Surrogate-model predictions for possibly hypothetical materials (not first-principles results).

With ML-r2SCAN+rVV10, we obtain for Pmn21 Cu3PSe4(010) on Fm-3m K2Te(111) (remark: this method failed a lab check) a separation work of 0.27 J m-2.
With ML-r2SCAN+rVV10, we obtain for monoclinic Ba3As14 (010) with a cubic Cu3TaSe4 (110) overlayer, lattice match 2 (remark: this method failed a lab check) a separation work of 0.58 J m-2.
With ML-r2SCAN+rVV10, we obtain for trigonal BaMg2As2 (0001) with a rock-salt NiO (100) overlayer (remark: this method failed a lab check) a separation work of 1.18 J m-2.
With ML-r2SCAN+rVV10, we obtain for 1T'-MoTe2 (001) with an orthorhombic V3B4 (001) overlayer (remark: this method failed a lab check) a separation work of 1.92 J m-2.
With ML-r2SCAN+rVV10, we obtain for chalcopyrite CuInTe2 (001) with a h-YInO3 (10-10) overlayer, lattice match 2 (remark: this method failed a lab check) a separation work of 0.83 J m-2.
Calculations on monoclinic In6S7 (101) with a TiO2 (101) (I4_1/amd) overlayer with ML-r2SCAN+rVV10 (remark: this method failed a lab check) yield a separation work of 0.51 J m-2.
With ML-r2SCAN+rVV10, we obtain for P21/m HfSe3(10-1) on Fm-3m Cu(100) (remark: this method failed a lab check) a separation work of 1.51 J m-2.
With ML-r2SCAN+rVV10, we obtain for tetragonal BaWO4 (001) with a perovskite PrScO3 (100) overlayer (remark: this method failed a lab check) a separation work of 1.22 J m-2.